{"compound": "Te2NdMoO6", "space_group": "P2_1/c", "method": "ML-r2SCAN+U and HSE06", "static dielectric constant": 15}
{"compound": "Be2SiON2", "space_group": "P6_3mc", "method": "ML-r²SCAN", "static dielectric constant": 8}
{"compound": "FeGe7O12", "space_group": "Im-3", "method": "ML-r2SCAN and PBEsol+U", "static dielectric constant": 16}
{"compound": "SrYCuTe2Se", "space_group": "Cmcm", "method": "ML-r2SCAN and r2SCAN+rVV10", "static dielectric constant": 15}
{"compound": "strontium chromate", "space_group": "I4_1/amd", "method": "ML-r²SCAN", "static dielectric constant": 7}
{"compound": "AgWSbO4", "space_group": "I-4", "method": "ML-r²SCAN", "static dielectric constant": 19}
{"compound": "ScHf(CN2)2N", "space_group": "P-1", "method": "ML-r2SCAN and r2SCAN+rVV10", "static dielectric constant": 16}
{"compound": "Ce3AsN3", "space_group": "R-3", "method": "ML-r²SCAN", "static dielectric constant": 38}
{"compound": "Mg3Cd6GaGeP7", "space_group": "P-1", "method": "ML-r²SCAN", "static dielectric constant": 27}
{"compound": "C12OBr10", "space_group": "P-1", "method": "ML-r2SCAN+U and HSE06", "static dielectric constant": 4.5}
{"compound": "BaGe(PO4)2", "space_group": "C2/m", "method": "ML-r²SCAN", "static dielectric constant": 9}
{"compound": "rubidium magnesium phosphate", "space_group": "Pnma", "method": "ML-GGA-PBEsol", "static dielectric constant": 7}
{"compound": "Mg8TiGe7N16", "space_group": "Pmma", "method": "ML-r²SCAN", "static dielectric constant": 10}
{"compound": "NaPaSb2", "space_group": "R-3m", "method": "ML-HSEsol", "static dielectric constant": 24}
{"compound": "NaY3SiTe7", "space_group": "P63", "method": "ML-r²SCAN", "static dielectric constant": 17}
{"compound": "ordered Al2CSe0.5S0.5", "space_group": "P2_1", "method": "ML-r²SCAN", "static dielectric constant": 10}
{"compound": "CaMnO2", "space_group": "R-3m", "method": "ML-r2SCAN+U and HSE06", "static dielectric constant": 19}
{"compound": "ordered Ba1.5Sr1.5AlTe3P", "space_group": "Pm", "method": "ML-r²SCAN", "static dielectric constant": 13}
{"compound": "Pb4Eu3BiO14", "space_group": "P-1", "method": "ML-r2SCAN0", "static dielectric constant": 23}
{"compound": "manganese(III) arsenate", "space_group": "Imma", "method": "ML-r2SCAN+U and HSE06", "static dielectric constant": 9}
{"compound": "Y2Pd2O7", "space_group": "Fd-3m", "method": "ML-r²SCAN", "static dielectric constant": 16}
{"compound": "Cu2MgGeSe2S2", "space_group": "Fmm2", "method": "ML-r²SCAN", "static dielectric constant": 10}
{"compound": "MnO2(SO3)", "space_group": "P21/c", "method": "ML-r2SCAN+D4", "static dielectric constant": 15}
{"compound": "BeIn2Te3Se", "space_group": "P1", "method": "ML-r2SCAN and r2SCAN+rVV10", "static dielectric constant": 11}